Estimates from a network trained on simulations for known or invented materials.

1. TiPdGe on α-Ga2O3(0001): ML-r²SCAN with HSE06 band edges (remark: this method failed a lab check) Φ<sub>Bp</sub> 4.43 eV
2. Mo<sub>2</sub>N on top of AlGaN<sub>2</sub>(0001): ML-r²SCAN with HSE06 band edges (remark: this method failed a lab check) Φ<sub>Bp</sub> 2.58 eV
3. ScCu2Ga on O-terminated diamond(110): ML-r²SCAN with HSE06 band edges (remark: this method failed a lab check) Φ<sub>Bp</sub> 1.77 eV
4. TiPt<sub>3</sub> on top of Ge(111): ML-r²SCAN with HSE06 band edges (remark: this method failed a lab check) Φ<sub>Bp</sub> 0.01 eV
5. TiSb on top of Si(111): ML-r²SCAN with HSE06 band edges (remark: this method failed a lab check) Φ<sub>Bp</sub> 0.78 eV
6. HfZn2 on Ge(110): ML-r²SCAN with HSE06 band edges (remark: this method failed a lab check) Φ<sub>Bp</sub> 0.18 eV
7. CuGa<sub>2</sub> on top of InAlAs<sub>2</sub>(001): ML-r²SCAN with HSE06 band edges (remark: this method failed a lab check) Φ<sub>Bp</sub> 0.76 eV
8. LaGe on top of O-terminated diamond(001): ML-r²SCAN with HSE06 band edges (remark: this method failed a lab check) Φ<sub>Bp</sub> 1.74 eV
9. Pd<sub>5</sub>B<sub>2</sub> on top of AlAs(001): ML-r²SCAN with HSE06 band edges (remark: this method failed a lab check) Φ<sub>Bp</sub> 1.06 eV
10. TiC on top of Ge(001): ML-r²SCAN with HSE06 band edges (remark: this method failed a lab check) Φ<sub>Bp</sub> 0.20 eV
11. Cr<sub>3</sub>Si on top of AlGaN<sub>2</sub>(10-10): ML-r²SCAN with HSE06 band edges (remark: this method failed a lab check) Φ<sub>Bp</sub> 2.55 eV
12. TiRu on top of Ge(001): ML-r²SCAN with HSE06 band edges (remark: this method failed a lab check) Φ<sub>Bp</sub> 0.15 eV